Compound; Symmetry; Theory; Interband imaginary permittivity ε″ at 2 eV
Ta₃Ti₄VPd₄; Pm, #6; ML-r2SCAN meta-GGA; 25.7
Ba₂IrC; Immm, #71; ML-r2SCAN+rVV10; 6.53
Ti₁₀V₂SnPbAuC₉; P3m1, #156; ML-r2SCAN meta-GGA; 18.5
ZrPd2Zn3; P6/mmm; ML-r2SCAN meta-GGA; 12.9
Nb₄GeC₂S; P6̄m2, #187; ML-r2SCAN meta-GGA; 18.8
YNi₃ZnAl; P2/c, #13; ML-r2SCAN meta-GGA; 14.9
LaPtN₃; I4mm, #107; ML-r2SCAN meta-GGA; 8.1
CaLaAuGe; Amm2, #38; ML-r2SCAN meta-GGA; 18.1
Rh₇Pt; Fm3̄m, #225; ML-r2SCAN meta-GGA; 27.2
Sc₃Ir₄B₄; P6₃/mmc, #194; ML-r2SCAN meta-GGA; 19.1
Ca₅Pt₂Ga₃; C2/m, #12; ML-r2SCAN meta-GGA; 11.6
RhIrPdAg; P4mm; ML-r2SCAN meta-GGA; 26.0
Zn₆Sn₂As; P6̄2m, #189; ML-r2SCAN meta-GGA; 41.6
PdIrAl₂; P6/mmm, #191; ML-r2SCAN meta-GGA; 12.8
Ca₂Rh₃CuAs₄; P4̄m2, #115; ML-r2SCAN+rVV10; 8.2
NbSi₄W; F4̄3m, #216; ML-r2SCAN meta-GGA; 17.0